Estimates, from a fitted model

For each compound: ML-estimated refractive index; ML-estimated energy gap [electronvolts]; ML-estimated ion-clamped dielectric constant; ML-estimated bulk modulus [GPa]
Cu3SiO4F2: 1.84 3.0 3.31 96
NaClO7H6: 1.44 7.6 2.13 23.2
Ca2CO3I2: 1.81 4.8 3.25 28.3
Mn2PbF10: 1.72 2.7 3.02 32.1
TiO1.9Li0.1: 2.28 2.3 5.1 156
Fddd Cr2GeO4: 2.32 2.4 5.3 131
CdH4Ba2Cl2O4 (P4mm, tetragonal): 1.72 4.7 3.01 36.8
PH4O4Cl: 1.52 7.3 2.36 18.8
P4/nmm Na2BiH4FO4: 1.65 4.0 2.82 29.7
Br9Rb2Tl3: 1.98 2.3 3.75 12.4
FeLiK3Cl6: 1.60 3.2 2.64 22.2
Zn0.046Mg0.874Ga2O4: 1.85 5.4 3.32 187
K5Al3F14: 1.35 10.5 1.82 31.8
NdIO (R-3m, rhombohedral): 2.20 4.5 4.62 40.0
TlLiS: 2.79 1.8 7.1 20.8
ZnCs2I2Br4: 1.70 2.7 3.46 10.2